Machine-learning estimates, not calculations

1. film of trigonal Ag2F(01-11) on rhombohedral RbLaO2(0001): ML-r²SCAN+rVV10 (remark: this method failed a lab check: work of separation) W_sep 0.53 J/m^2
2. film of cubic LiBr(100) on rock-salt LiI(100): ML-r²SCAN+rVV10 W_sep 0.19 J/m^2